Output of a DFT surrogate (not first-principles results):

According to ML-GGA-PBEsol, ZrVSe2 [Cmcm, orthorhombic] has a resistivity at 300 K of 88 μΩ cm.
According to ML-r²SCAN, Mn2Fe8Si3Ge3 [Fdd2, orthorhombic] has a resistivity at 300 K of 79 μΩ cm.
According to ML-r²SCAN, Ho3Sc8Ga4 [P-3m1, trigonal] has a resistivity at 300 K of 149 μΩ cm.
At the ML-r²SCAN level, Sc2SbS [R-3m, rhombohedral] shows a resistivity at 300 K of 34.2 μΩ cm.
At the ML-GGA-PBEsol level, Ti5Rh3 [Im-3m] shows a resistivity at 300 K of 24.4 μΩ cm.
According to ML-r²SCAN, SrFe2NiGe3 [I4/mmm, tetragonal] has a resistivity at 300 K of 60 μΩ cm.
According to ML-r²SCAN, Dy2B3W6AuN [I-4m2, tetragonal] has a resistivity at 300 K of 55 μΩ cm.
According to ML-GGA-PBEsol, Al2B [P-3m1, trigonal] has a resistivity at 300 K of 4.7 μΩ cm.
According to ML-r²SCAN, LaCo2Si2 [I4/mmm] has a resistivity at 300 K of 19.6 μΩ cm.
At the ML-r²SCAN level, La2Al3 [Cmce, orthorhombic] shows a resistivity at 300 K of 112 μΩ cm.
According to ML-r²SCAN, Hf4ScRh8F3 [Fm-3m] has a resistivity at 300 K of 30.7 μΩ cm.
According to ML-PBEsol + spin-orbit coupling, Sb2As3Pd6 [P4/m, tetragonal] has a resistivity at 300 K of 49 μΩ cm.
At the ML-r²SCAN level, Er3AlN [P2/c, monoclinic] shows a resistivity at 300 K of 46.2 μΩ cm.
According to ML-GGA-PBEsol, Ti5Zn4Si3 [R-3m, rhombohedral] has a resistivity at 300 K of 45.0 μΩ cm.
At the ML-r²SCAN level, NbRh6Pt2 [C2/m, monoclinic] shows a resistivity at 300 K of 24.7 μΩ cm.
According to ML-r²SCAN, Sr3Mg7Ge4 [C2/m, monoclinic] has a resistivity at 300 K of 64 μΩ cm.
At the ML-r²SCAN level, BaTa2Os2 [I4/mmm, tetragonal] shows a resistivity at 300 K of 42.7 μΩ cm.
At the ML-GGA-PBEsol level, Ba2AgGe3 [Fmmm, orthorhombic] shows a resistivity at 300 K of 92 μΩ cm.
At the ML-r²SCAN level, ScZnCr [Cmcm] shows a resistivity at 300 K of 62 μΩ cm.
At the ML-PBEsol + spin-orbit coupling level, CaInSn2N2 [P-3m1, trigonal] shows a resistivity at 300 K of 27.6 μΩ cm.
According to ML-PBEsol + spin-orbit coupling, Zr6Al5Fe2C11 [Pbam, orthorhombic] has a resistivity at 300 K of 66 μΩ cm.
According to ML-r²SCAN, Sr2Pd2Ni15 [R3, rhombohedral] has a resistivity at 300 K of 18.6 μΩ cm.
According to ML-r²SCAN, YMg3Si2 [Imma] has a resistivity at 300 K of 31.6 μΩ cm.
At the ML-GGA-PBEsol level, Fe3NiN [Pm-3m] shows a resistivity at 300 K of 60 μΩ cm.